Properties predicted by machine learning for materials that may not exist (not calculations)

crystal & space group & system & theory & remark & result \\
\hline
AgVO3·H2O & Pnma & oxygen-site chlorine, in the growth limit that most favours this defect & ML-r2SCAN+rVV10 with HSE06 band edges & further charges may be stable & formation energy with the Fermi level at midgap 0.91 eV \\
amorphous aluminum-tellurium (39 at.% Al and 61 at.% Te) & - & - & ML-r2SCAN+rVV10 & a learned potential made the glass & Young's modulus 29.2 GPa \\
Mg3InGa2Pd3 & Cmcm & - & ML-DFT (r2SCAN) & - & shear modulus G 33.1 GPa \\
BaPa2N4 & Cmcm & - & ML-DFT (r2SCAN) & - & me* 1.07 mₑ \\
zinc fluoride & Fm-3m & - & ML-DFT (r2SCAN) & - & direction-averaged coefficient of linear thermal expansion (CLTE) at 300 K 15.8 ×10⁻⁶ K⁻¹ \\
Ga6Te5Se & Cmc21 & - & ML-G0W0 with spin-orbit coupling & - & predicted E_gap 1.48 eV \\
CaZn3O4 & Cm & Ni on Zn's site, in the growth that favours it most & ML-r2SCAN with HSE06 band edges & further charges may be stable & formation energy with the Fermi level at midgap 0.48 eV \\
interface between Ti3Cu4 and 6H-SiC (0001) & - & - & ML-r2SCAN with HSE06 band edges & this method failed a lab check & Schottky barrier Φn 0.94 eV \\